Estimated by a model fitted to DFT

Q: What does ML-estimated HSE06 give for Ag on Ga's site next to Si on Ga's site in β-Ga2O3 (remark: shallow levels aren't counted)?
A: The 0/-1 level relative to the VBM is 1.64 eV.

Q: What does ML-estimated HSE06 give for the Cu interstitial and Zn occupying one C site on neighbouring sites in 4H-SiC (remark: shallow levels aren't counted)?
A: The ε(0/-1) referenced to the valence band edge is 1.32 eV.

Q: What does estimated HSE06 give for a vacant O site and Mo on the Si sublattice side by side in HfSiO4 [I41/amd] (remark: shallow levels aren't counted)?
A: The ε(+1/0) referenced to the valence band edge is 4.2 eV.

Task: estimate the ML-predicted HSE06 result for a vacancy of Hf next to interstitial Fe in monoclinic HfO2 (remark: shallow levels aren't counted).
Answer: +1/0 level, VBM-referenced 1.54 eV

Task: estimate the surrogate HSE06 result for one As atom in place of a host O atom with Y occupying one Al site as its nearest neighbour in α-Al2O3 [R-3c] (remark: shallow levels aren't counted).
Answer: location of ε(0/-1) above the valence band edge 3.8 eV

Q: What does ML-predicted HSE06 give for a nearest-neighbor pair of an Y atom occupying a Hf site and substitutional N on the O sublattice in HfZrO4 [Pc] (an ordered alloy) (remark: shallow levels aren't counted)?
A: The transition level for +3/+2 relative to the VBM is 1.31 eV.

Q: What does ML-estimated HSE06 give for the nearest-neighbour configuration of a single As atom replacing B and Sn substituting for B in h-BN (remark: shallow levels aren't counted)?
A: The thermodynamic charge transition level (+2/+1) from the valence band is 1.49 eV.

Q: What does ML-estimated hybrid DFT (HSE06) give for a defect pair of interstitial vanadium and a vacancy on the tellurium sublattice in zinc-blende CdTe [F-43m] (remark: shallow levels aren't counted)?
A: The (0/+1) donor level above the valence band is 1.35 eV.

Task: estimate the ML-estimated HSE06 result for the nearest-neighbour pair of the F-on-O substitution and Be on the Si sublattice in Si2N2O [Cmc21] (remark: shallow levels aren't counted).
Answer: ε(+1/0) − E_V 0.21 eV

Q: What does estimated HSE06 give for an extra Li atom between lattice sites and substitutional C on the O site on neighbouring sites in α-quartz SiO2 (remark: shallow levels aren't counted)?
A: The 0/-1 thermodynamic level (from VBM) is 4.35 eV.

Q: What does surrogate HSE06 give for the O_N-Zr_Si pair in β-Si3N4 (remark: shallow levels aren't counted)?
A: The -1/-3 level relative to the VBM is 4.64 eV.

Task: estimate the estimated HSE06 result for Re on the Ga site paired with Sn substituting for Ga in zinc-blende GaSb (remark: shallow levels aren't counted).
Answer: +1/0 ionization level above the VBM 0.54 eV

Task: estimate the surrogate HSE06 result for the Mo_Zr-H_i pair in monoclinic ZrO2 (remark: shallow levels aren't counted).
Answer: thermodynamic -2/-3 level above the valence band 5.21 eV

Task: estimate the estimated HSE06 result for a complex of Fe in place of one Al atom and La replacing an O atom in rhombohedral perovskite LaAlO3 (remark: shallow levels aren't counted).
Answer: ε(+5/+4) − E_V 2.07 eV

Q: What does ML-HSE06 give for a nearest-neighbor pair of an extra, interstitial Cl atom and P at an In site in zinc-blende InP (remark: shallow levels aren't counted)?
A: The transition level above valence band (+2/+1) is 0.18 eV.

Task: estimate the estimated HSE06 result for the C-on-O substitution next to Y occupying one Sn site in cassiterite (SnO2) (remark: shallow levels aren't counted).
Answer: energy of the +5/+3 transition above the valence band top 1.82 eV

Q: What does surrogate HSE06 give for the 1NN complex of a single C interstitial with the Mg_Ga substitutional defect in wurtzite GaN [P63mc] (remark: shallow levels aren't counted)?
A: The +1/0 charge-state transition energy above the VBM is 1.69 eV.

Task: estimate the ML-predicted HSE06 result for an extra O atom between lattice sites next to Be on the B sublattice in zinc-blende BAs (remark: shallow levels aren't counted).
Answer: E(0/-1) − E_VBM 0.05 eV

Q: What does ML-predicted HSE06 give for an extra Cr atom between lattice sites with Mg at a site normally held by Ge as its nearest neighbour in alpha-quartz GeO2 [P3121] (remark: shallow levels aren't counted)?
A: The transition level for +1/0 relative to the VBM is 2 eV.

Task: estimate the ML-HSE06 result for Sb replacing a Si atom next to a Li_i interstitial in silicon (remark: shallow levels aren't counted).
Answer: ε(+2/0) referenced to the valence band edge 0.99 eV

Q: What does ML-HSE06 give for the Be_Si substitutional defect and a vacancy on the Si sublattice side by side in ZrSiO4 [I41/amd] (remark: shallow levels aren't counted)?
A: The thermodynamic -1/-2 level above the valence band is 2.09 eV.

Q: What does ML-predicted HSE06 give for Nb on Zn's site next to interstitial Fe in zinc-blende ZnS (remark: shallow levels aren't counted)?
A: The ε(+2/+1) above the valence band maximum is 1.55 eV.

Task: estimate the ML-predicted HSE06 result for C on O's site next to a vacancy of O in cubic Y2O3 (remark: shallow levels aren't counted).
Answer: thermodynamic charge transition level (+3/+2) from the valence band 2.56 eV

Q: What does surrogate HSE06 give for arsenic in place of one carbon atom next to a Bi_C substitution in diamond (C) (remark: shallow levels aren't counted)?
A: The +2/+1 ionization level above the VBM is 1.86 eV.

Q: What does surrogate HSE06 give for the P-on-Sc substitution adjacent to substitutional Y on the Sc site in bixbyite Sc2O3 (remark: shallow levels aren't counted)?
A: The transition level above valence band (+2/0) is 3.86 eV.